- Zr3WN6 (Cmc21), (010) surface, from the bulk band edges: ML-r2SCAN ionization potential 6.40 eV
- AgCaO₆Si₂(010) surface (C2/c, monoclinic), from the bulk band edges: ML-r2SCAN ionization potential 6.45 eV
- CO₆Si₂(230) surface (Pmn2₁, orthorhombic), from the bulk band edges: ML-HSE06 ionization potential 9.71 eV
- In3AlO6 (Cmc21), (110) surface, from the bulk band edges: ML-HSE06 ionization potential 7.27 eV